Calculated results with some random noise added

wurtzite GaN, As_N-Zn_Ga pair
functional: approximate HSE06
remark: As_N–Zn_Ga can rearrange into a lower defect
binding energy of the neutral pair: 1.55 eV

crystalline InGaZnO4, with Ga and Zn ordered in rows, complex of a hafnium atom occupying an indium site and magnesium replacing a zinc atom
functional: approximate HSE06
binding energy with pair and constituents neutral: 0.24 eV